README: all listed values are machine-learned estimates of what the stated method would give and should not be cited as calculations or measurements. Some random noise has been added.

In the case of S on O's site next to interstitial Nb in hexagonal La2O3 (P-3m1), the binding energy (positive if they attract) (between neutral defects) from surrogate HSE06 is 0.73 eV.
Question: For substitutional As on the Ge site at the Yb3Ge5/Ge(111) interface (remark: an idealized interface), what is the segregation energy (final minus initial energy as the dopant leaves the semiconductor interior for the best interface site) in surrogate r²SCAN? Answer: -1.0 eV.
With exchange and correlation described by surrogate HSE06, the association energy for neutral pair from neutral constituents (energy released on pairing) for the fluorine-tungsten pair (F$_{Ge}$–W$_{Si}$) in zinc-blende SiGe (chemically ordered alloy) is 2.5 eV.
Density functional theory with surrogate HSE06 puts the binding energy (positive if they attract) (between neutral defects) for Mn on Si's site next to P on Si's site in diamond cubic Si (Fd-3m) at about 1.95 eV.
For a system consisting of Sb on a host lattice site at the interface of Si(001) with an overlayer of Ta2B (remark: an idealized interface), the surrogate r²SCAN solute segregation energy (energy with the dopant at its preferred interface site less that with it in the semiconductor) is -0.4 eV.
System: the C-on-Si substitution at the junction of amorphous CaO and Si(001) (remark: an idealized interface; a learned potential made the glass); functional: surrogate r²SCAN; dopant segregation energy (best interface site relative to the semiconductor interior, negative if the interface is preferred): -0.9 eV.
For the fluorine-vacancy pair (FO–VSi) in hafnon (HfSiO₄), the binding energy (positive if they attract) (between neutral defects) expected from surrogate HSE06 is 5.7 eV.
The surrogate HSE06 number for the pair dissociation energy (energy needed to split the neutral pair into isolated neutral defects) of Sb on the Se sublattice immediately neighbouring an added Cu atom on top of the layer in monolayer WSe2 is about 1.5 eV.
The surrogate HSE06 pair dissociation energy (energy needed to split the neutral pair into isolated neutral defects) for one Sb atom in place of a host Se atom as a nearest neighbour of an extra Pt atom on the monolayer in monolayer MoSe2 is about 2.08 eV.
Our surrogate HSE06 estimate of the complex binding energy (neutral pair from neutral constituents, isolated defects minus complex) for the Mn-Pt pair (Mn_Si–Pt_Ge) in zinc-blende Si0.5Ge0.5 (ordered alloy structure) is about 1.0 eV.
Using surrogate HSE06, we find that the Eb for neutral pair from neutral constituents (positive = bound) for the vacancy–Sb complex (VSi–SbGe) in zinc-blende Si0.5Ge0.5 (atomically ordered alloy) is 1.7 eV.
Method: surrogate HSE06; property: pairing energy for neutral defects (positive if bound); structure: a carbon–bismuth defect pair (C_Sb–Bi_Sb) in zinc-blende gallium antimonide (F4̄3m, #216); value: 0.4 eV.
The surrogate HSE06 number for the incremental binding energy (separate cluster and interstitial minus the combined complex, all neutral) of the F interstitial held at a vacancy with four Se on neighbouring lattice sites in α-germanium is 1.3 eV.
Method: surrogate HSE06; property: pair binding energy for neutral defects (energy cost of separating the pair); structure: Se on F's site next to interstitial Sc in CaF2 (Fm-3m); value: 6.4 eV.
